Y in W at 650 K | ML-DFT (r2SCAN) | free energy of solute segregation to grain boundaries: -1.9 eV
B dissolved in Co at 700 K | ML-DFT (r2SCAN) | free energy of solute segregation to grain boundaries: -1.4 eV
Te dissolved in Co at 650 K | ML-DFT (r2SCAN) | free energy of solute segregation to grain boundaries: -0.8 eV
Cr dissolved in Ti at 750 K | ML-DFT (r2SCAN) | free energy of solute segregation to grain boundaries: -0.2 eV
Re dissolved in Al at 400 K | ML-DFT (r2SCAN) | free energy of solute segregation to grain boundaries: -0.3 eV
Ba in Au at 900 K | ML-DFT (r2SCAN) | free energy of solute segregation to grain boundaries: -1.6 eV
Ca dissolved in Cu at 500 K | ML-DFT (r2SCAN) | free energy of solute segregation to grain boundaries: -1.4 eV
Fe dissolved in Mo at 500 K | ML-DFT (r2SCAN) | free energy of solute segregation to grain boundaries: -0.7 eV